Wherever a method is named below, the value is a machine-learned estimate of what it would give, not a calculation or measurement. Some random noise has been added.

Evaluating the separation energy per unit area (after relaxation, impurity kept on the side that minimizes the energy) for LiGaO2(010) (β-NaFeO2 structure) covered first with a sheet density of 1.0e15 silicon atoms per cm² and then with Rh(111) (remark: not checked against measurements) with surrogate DFT-r2SCAN gives 0.9 J/m2.
The surrogate DFT-r2SCAN value of the impurity-modified work of separation for the Ce(111)/TiSi2(111) (C54 structure) junction incorporating 1.2e15 atoms/cm² of zirconium (remark: not checked against measurements) is 2.4 J/m2.
The E_bind (> 0 is attractive) for neutral defects for Na on Al's site next to interstitial F in zinc-blende AlAs (F-43m), according to surrogate DFT-HSE06, is 1.0 eV.
With exchange and correlation described by surrogate DFT-HSE06, the binding energy (positive if they attract) (between neutral defects) for the Cl-Zn pair (Cl_Ge–Znᵢ) in diamond-cubic Ge (Fd3̄m, no. 227) is 2.9 eV.
Checked the surrogate DFT-r2SCAN dopant segregation energy for tin at a site normally held by Si in the interfacial region of Si0.6Ca0.4O1.16N0.29/SiGe(100) (remark: an idealized interface; a learned potential made the glass) and got about -0.4 eV.
What does surrogate DFT-r2SCAN give for the segregation energy (minimum dopant energy over interface sites minus its energy within the semiconductor) of the nitrogen interstitial at the Si(110) face beneath a layer of Au (fcc) (remark: an idealized interface)? about -1.72 eV.
Going by surrogate DFT-HSE06, the pairing energy (neutral pair from neutral constituents, isolated defects minus complex) for interstitial Li next to interstitial Nb in diamond cubic Si (Fd-3m) should be 0.8 eV.
With exchange and correlation described by surrogate DFT-r2SCAN, the work of separation for ZrO2(101) (tetragonal zirconia structure) covered first with 0.40 ML of sulfur and then with Mo(110) (remark: not checked against measurements) is 0.21 J/m2.
In the surrogate DFT-r2SCAN description of the PtGe2 (CaCl2 type)/Si(100) interface with boron at an interstitial site (remark: an idealized interface), the dopant segregation energy is -3.2 eV.
Evaluating the relaxed film-substrate work of separation for Ag(001) in contact with Sr-terminated SrHfO3(010) (orthorhombic perovskite structure) across an interface containing 9.0 atoms of boron per square nanometre (remark: not checked against measurements) with surrogate DFT-r2SCAN gives 2.09 J/m2.
As for La incorporated on the Cu sublattice adjacent to Ta incorporated on the Cu sublattice in cuprite (cuprous oxide), the binding energy of the complex (positive if bound) for neutral pair from neutral constituents with surrogate DFT-HSE06 comes out at 0.8 eV.
For the best-site segregation energy (interface minus semiconductor interior) of RhGa (relaxed from COD 1540930) on Si(100) with substitutional gallium on the Si site at the interface (remark: an idealized interface), surrogate DFT-r2SCAN yields -0.7 eV.
When a Cu–Pd defect pair (Cu_i–Pd_i) in germanium is treated with surrogate DFT-HSE06, the binding energy (positive if they attract) (between neutral defects) is 0.7 eV.
For O-terminated PtCoO2(0001) (delafossite structure) coated with Au(001), with chlorine at 11.0 atoms per nm² at the boundary (remark: this method has passed no lab check, and failed one on pairs that react), we find the surrogate r2SCAN+rVV10 relaxed work of adhesion to be 0.2 J/m2.
According to surrogate r2SCAN+rVV10, the work of separation after relaxation for Ni(111) on LiTaO3(11-20) (lithium niobate structure) with 0.53 ML of hydrogen between them (remark: this method failed a lab check: a work of adhesion's change between two substrates) equals 0.70 J/m2.
Method: surrogate r2SCAN+rVV10; property: work of adhesion (energy per area to part the interface into relaxed surfaces, leaving the impurity where the energy is lower); structure: Re(0001) bonded to YVO4(100) (zircon structure) with 1/4 ML of chromium in between (remark: this method failed a lab check: a work of adhesion's change between two substrates); value: about 1.17 J/m2.
This section concerns an extra chromium atom between lattice sites located at the Si(100)/Al0.6Ti0.4O1.7 boundary (remark: an idealized interface; a learned potential made the glass), whose minimum segregation energy (interface minus semiconductor interior, at the most favourable site) in surrogate DFT-r2SCAN is -0.3 eV.
